Q: What does ML-r2SCAN+rVV10 give for melt-quenched amorphous strontium-silicon-arsenic-selenium (21 at.% Sr, 43 at.% Si, 13 at.% As and 23 at.% Se) (remark: a learned potential made the glass)?
A: The formation energy per atom is -0.67 eV atom⁻¹.

Task: estimate the ML-r2SCAN with HSE06 band edges result for a H interstitial in Si5O(PO4)6 [#148] (in the growth environment that most promotes this defect) (remark: further charges may be stable).
Answer: formation energy ΔE_f with the Fermi level at the center of the bandgap 1.84 eV